# ML estimates for possibly hypothetical materials (not calculations)

crystal, functional, free energy change per solute atom on segregation from the bulk to grain boundaries [eV]
Nb impurity in Al at T = 700 K, ML-DFT-r2SCAN, -0.37
Sb in Mo at 450 K, ML-DFT-r2SCAN, -1.17
Sb in Ir at 550 K, ML-DFT-r2SCAN, -1.06
In in Ru at 600 K, ML-DFT-r2SCAN, -0.74
I impurity in Ru at T = 800 K, ML-DFT-r2SCAN, -1.41
F impurity in Al at T = 550 K, ML-DFT-r2SCAN, -0.76
Se impurity in Ni at T = 750 K, ML-DFT-r2SCAN, -0.89
Al in Pt at 600 K, ML-DFT-r2SCAN, -0.01
La impurity in Ni at T = 700 K, ML-DFT-r2SCAN, -2.20
H impurity in Pt at T = 500 K, ML-DFT-r2SCAN, -0.15
Na impurity in Al at T = 700 K, ML-DFT-r2SCAN, -0.77
Hf in Rh at 400 K, ML-DFT-r2SCAN, -0.39
Pt in W at 600 K, ML-DFT-r2SCAN, -1.75
O impurity in Al at T = 750 K, ML-DFT-r2SCAN, -0.30
As in Cu at 450 K, ML-DFT-r2SCAN, -0.63
La impurity in Ni at T = 550 K, ML-DFT-r2SCAN, -2.20
Tc impurity in Ta at T = 900 K, ML-DFT-r2SCAN, -0.18
Cd impurity in Ta at T = 400 K, ML-DFT-r2SCAN, -0.44
Mn impurity in Al at T = 750 K, ML-DFT-r2SCAN, -0.09
Ba impurity in Pt at T = 450 K, ML-DFT-r2SCAN, -2.00
Nb in Ti at 850 K, ML-DFT-r2SCAN, -0.25
Ca impurity in Ti at T = 650 K, ML-DFT-r2SCAN, -0.32
Se in hcp Co at 800 K, ML-DFT-r2SCAN, -0.70
Tl impurity in Cu at T = 850 K, ML-DFT-r2SCAN, -0.72
Zr in Ag at 600 K, ML-DFT-r2SCAN, -0.14
Fe impurity in Al at T = 450 K, ML-DFT-r2SCAN, -0.36
O impurity in Ti at T = 650 K, ML-DFT-r2SCAN, -0.08
Nb impurity in W at T = 550 K, ML-DFT-r2SCAN, -0.34
F in Ti at 850 K, ML-DFT-r2SCAN, -0.15
Cl impurity in W at T = 550 K, ML-DFT-r2SCAN, -2.81
Mo impurity in Pd at T = 800 K, ML-DFT-r2SCAN, -0.16
Ba in Co at 600 K, ML-DFT-r2SCAN, -2.21